Surrogate-model predictions

With ML-estimated HSE06, we obtain for Te at a site normally held by O as a nearest neighbour of interstitial Ni in A-type La2O3 a binding energy when E_F lies at mid-gap of 0.6 eV. Calculations on a complex of Sr substituting for Hf and the P_O substitutional defect at nearest-neighbour separation in HfO2 (Pca21) with ML-HSE06 yield a charge-conserving binding energy for P_O(+5) + Sr_Hf(-2) → P_O–Sr_Hf(+3) of 2.74 eV. Calculations on Te occupying one O site paired with one Ni atom in an interstitial position at nearest-neighbour distance in hafnon, HfSiO4 with ML-estimated HSE06 yield a pair binding energy at total charge +6 of -1.73 eV. Calculations on an I_N substitution next to a Ni_i interstitial in wurtzite GaN with ML-HSE06 yield an equilibrium binding energy at the conduction band's bottom of 0.33 eV. Calculations on the Li_i defect directly beside the P-on-Si substitution in alpha-quartz SiO2 (P3221) with estimated HSE06 yield a stabilization energy of the pair in P_Si(-1) + Li_i(+1) → P_Si–Li_i(0) of 2.1 eV. Calculations on Zn on the Al sublattice immediately neighbouring the Al vacancy in zinc-blende AlAs (F-43m) with ML-predicted HSE06 yield a binding energy (positive if they attract) (between neutral defects) of 0.54 eV. Calculations on Sn occupying one Si site directly beside a vacancy on the Ge sublattice in zinc-blende SiGe (F-43m) (an ordered alloy) with surrogate HSE06 yield a binding energy (positive if they attract) (between neutral defects) of 1.17 eV. With ML-estimated HSE06, we obtain for a complex of an Al_Sn substitution and Y replacing a Sn atom in tetragonal rutile SnO2 a pair binding energy (Al_Sn(0) + Y_Sn(-1) → Al_Sn–Y_Sn(-1)) of 0.55 eV. With ML-estimated HSE06, we obtain for the Cu-on-W substitution as a nearest neighbour of Mg occupying one W site in bulk 2H-WS2 a binding energy (positive if they attract) (between neutral defects) of 1.1 eV. With ML-HSE06, we obtain for Be on Si's site next to interstitial Co in 3C-SiC a pair binding energy at total charge -1 of 1.97 eV. Calculations on the Nb_Si-V_Si pair in silicon with ML-predicted HSE06 yield a binding energy associated with Nb_Si(0) + v_Si(-2) → Nb_Si–v_Si(-2) of 2.35 eV. With ML-HSE06, we obtain for fluorine in place of one nitrogen atom next to interstitial chlorine in h-BN (P63/mmc) a binding energy with pair and constituents neutral of 3.18 eV.